# Approximate values from a learned model for possibly hypothetical materials (not calculations)

Formula  Symmetry  Method  Remark  Result
MnSeO  No. 2  ML-r2SCAN, quasi-harmonic to first order  -  αV/3 at 300 K (r2SCAN) 11.8 ppm/K
copper(001) bonded to titanium nitride (001)  -  ML-r2SCAN+rVV10  this method failed a lab check  work of separation W_sep 1.93 J m⁻²
rhombohedral boron subarsenide (101̄1)/cubic strontium titanate (110) heterostructure  -  ML-r2SCAN+rVV10 with HSE06 band edges  -  valence band discontinuity ΔEv (positive if higher in B₆As) 1.89 eV
AlP₀.₈₇₅Sb₀.₁₂₅/Si₀.₃₁₂₅Ge₀.₆₈₇₅ heterostructure on GaAs(110)  -  ML-HSE06 with spin–orbit coupling  this method failed a lab check  conduction band discontinuity ΔEc (positive if higher in Si₀.₃₁₂₅Ge₀.₆₈₇₅) 0.20 eV